ML-DFT-r2SCAN predicts that Te7Ru6Si8 in Immm, #71 has a predicted bandgap energy of 0.06 eV.